Rough figures, taken from calculations and perturbed at random

approximate DFT-HSE06 gives a lithium–tin defect pair (Li_i–Sn_Hf) in monoclinic HfO2 a binding energy (positive if they attract) (Sn_Hf(0) + Li_i(+1) → Sn_Hf–Li_i(+1)) of -0.08 eV.